# Output of a DFT surrogate for real and hypothetical materials (not calculations)

With ML-r2SCAN+rVV10, we obtain for Zn2SnAs2 (P3) a predicted band-gap energy of 0.00 eV.